Surrogate-model predictions

| crystal | theory | remark | result |
|---|---|---|---|
| P21/m MoTe2(001) on P-3m1 HfTe2(0001) | ML-estimated r²SCAN+rVV10 | - | interface separation energy 0.28 J m-2 |
| Pt(111) coating on Mo₅Si₃(101) (W5Si3 type) | ML-estimated r²SCAN+rVV10 | this method has passed no lab check, and failed one on pairs that react | work of interfacial separation per unit area 4.71 J m-2 |
| Al(100) on a TaON(100) substrate | ML-estimated r²SCAN+rVV10 | this method failed a lab check: work of separation | interface separation energy 1.58 J m-2 |
| VB₂(10-12) on an InF₃(01-12) substrate | ML-estimated r²SCAN+rVV10 | this method failed a lab check: work of separation | interface separation energy 1.97 J m-2 |
| Pnma TlF3(101) on Fd-3m C(110) | ML-estimated r²SCAN+rVV10 | - | interface separation energy 1.51 J m-2 |
| Pt(111) coating on RuSi(110) (caesium chloride type) | ML-estimated r²SCAN+rVV10 | this method has passed no lab check, and failed one on pairs that react | work of interfacial separation per unit area 4 J m-2 |
| VH₂(110) on a Sr₃P₂O₈(01-12) substrate | ML-estimated r²SCAN+rVV10 | this method failed a lab check: work of separation | interface separation energy 1.21 J m-2 |
| PtSn(10-11) on a ZnSnP₂(110) substrate | ML-estimated r²SCAN+rVV10 | this method failed a lab check: work of separation | interface separation energy 1.65 J m-2 |
| Cu₃Au(111) coating on Y-terminated YB₂(11−21) (aluminium diboride type) | ML-estimated r²SCAN+rVV10 | this method has passed no lab check, and failed one on pairs that react | work of interfacial separation per unit area 2.33 J m-2 |
| Al(111) on a ZrTe(10-10) substrate | ML-estimated r²SCAN+rVV10 | - | interface separation energy 0.58 J m-2 |
| P63mc Ru7B3(0001) on Pm-3m YMg(100) | ML-estimated r²SCAN+rVV10 | - | interface separation energy 4.03 J m-2 |
| P-6m2 WC(10-10) on Pnma Cr3C2(001) | ML-estimated r²SCAN+rVV10 | - | interface separation energy 6.28 J m-2 |
| MgAl₂Se₄(0001) on an AgCuS(100) substrate | ML-estimated r²SCAN+rVV10 | - | interface separation energy 0.25 J m-2 |
| NiAs(10-10) on an AgGaSe₂(101) substrate | ML-estimated r²SCAN+rVV10 | this method failed a lab check: work of separation | interface separation energy 0.64 J m-2 |
| Fm-3m Ag(100) on R-3m CuInO2(01-12) | ML-estimated r²SCAN+rVV10 | this method failed a lab check: work of separation | interface separation energy 1.18 J m-2 |
| NbGa₃(001) on a ZrSi₂(010) substrate | ML-estimated r²SCAN+rVV10 | - | interface separation energy 4.23 J m-2 |
| CoPt(001) on a TiSe(10-10) substrate | ML-estimated r²SCAN+rVV10 | - | interface separation energy 2.84 J m-2 |
| ThP(100) on a Ca(100) substrate | ML-estimated r²SCAN+rVV10 | - | interface separation energy 1.1 J m-2 |
| LaPb₃(100) on a LaOF(101) substrate | ML-estimated r²SCAN+rVV10 | this method failed a lab check: work of separation | interface separation energy 0.77 J m-2 |
| RuB₂(110) on a Co₂MnSi(110) substrate | ML-estimated r²SCAN+rVV10 | - | interface separation energy 4.22 J m-2 |
| Mo₂B(101) on a hexagonal MoS₂(0001) substrate | ML-estimated r²SCAN+rVV10 | this method failed a lab check: work of separation | interface separation energy 1.54 J m-2 |
| TaN(10-10) [P-62m] on a SrPd₅(10-10) substrate | ML-estimated r²SCAN+rVV10 | - | interface separation energy 4.28 J m-2 |
| TiSi₂(010) [Cmcm] on a tetragonal HfO₂(001) substrate | ML-estimated r²SCAN+rVV10 | this method failed a lab check: work of separation | interface separation energy 2.31 J m-2 |
| Fm-3m NaBr(110) on I-42d AgInS2(101) | ML-estimated r²SCAN+rVV10 | - | interface separation energy 0.35 J m-2 |